Estimates, from a fitted model

For each compound: ML-estimated volume per atom [Å³]; ML-estimated bulk modulus [GPa]; ML-estimated formation energy [eV/atom]; ML-estimated melting point [K]; ML-estimated thermal conductivity [W/(m K)]
Fe0.75Ru0.25 (Im-3m) = 12.5 178 0.04 1700 44.7
RbCd2Cl7 = 28 16.5 -1.45 680 0.83
KGaSbHO5 = 12.7 69 -1.84 1300 2.80
Cs9Dy2Sb3S12 = 35 19.1 -1.38 1100 0.500
cubic ErAg2Sn (Fm-3m) = 21 82 -0.45 1400 27.5
YCSi3B = 14.2 125 -0.33 1600 19.1
ErAs3La4O12 = 15.0 101 -3.00 1700 1.60
NaHgCl2.91Br0.09 = 26 19.7 -1.28 550 0.452
HoCr3Yb4O12 = 11.3 183 -3.27 2300 3.76
TiIn3 = 21 76 -0.18 1300 34.8
PbVO(AsO4) = 13.9 53 -1.82 1200 1.80
BaHoCuFeSe5 = 24 45.4 -1.30 1300 0.92
LaGa4 = 20 75 -0.52 1200 24.1
triclinic AuSe5H6 (P-1) = 16.9 13.7 -0.05 440 1.37
LiMnPb = 19.7 38.4 -0.17 940 4.62
Nd2Ag2O2SeS = 18.6 79 -2.12 1700 1.45
RbC2Cl2O = 22 9.9 -0.99 480 1.03
AuCdRbTe2 = 33 21.2 -0.61 970 0.490
orthorhombic InSiAgS4 (Imma) = 22 41.0 -0.69 1100 0.84
CrTeSe4 = 24 33.3 -0.31 910 1.38
Li2Rb3GaW4O16 = 15.3 49.2 -2.31 1100 1.22
YC5O8 = 14.9 34.3 -1.60 740 4.18
SrTb2NiO5 = 13.2 140 -3.10 2300 2.45
hexagonal Fe2BAs3O12 (P63/m) = 12.2 66 -1.66 1200 4.84